{"formula": "Al2Sn2O7", "sg": "C2/c", "xc": "ML-r²SCAN+rVV10", "theoretical density [g/cm3]": 4.77}
{"formula": "YScAl2I8", "sg": "C2/c", "xc": "ML-r²SCAN+rVV10", "theoretical density [g/cm3]": 4.20}
{"formula": "Pr5ErO8", "sg": "P3m1", "xc": "ML-DFT (r2SCAN)", "theoretical density [g/cm3]": 7.08}
{"formula": "ScCu3NiPd", "sg": "Ia-3d", "xc": "ML-DFT (r2SCAN)", "theoretical density [g/cm3]": 8.38}